B12 Be2 Mg3 O23 in P3̄m1 by ML-r2SCAN, quasi-harmonic to first order → average linear CTE at 300 K (r2SCAN) 3.5 ×10⁻⁶ K⁻¹
La2 P3 Rh4 Zn1 in P4̄m2 by ML-DFT-r2SCAN → formation energy -1.11 eV atom⁻¹